{"compound": "1L MoSi2N4 contacted by Sb(0001)", "method": "ML-r2SCAN+rVV10 with HSE06 band edges", "remark": "this method failed a lab check", "n-type Schottky barrier [eV]": 0.6}
{"compound": "tetragonal Zr4LaS4", "space_group": "I4/m, no. 87", "system": "(001) face", "method": "ML-r2SCAN meta-GGA", "electron work function [eV]": 2.9}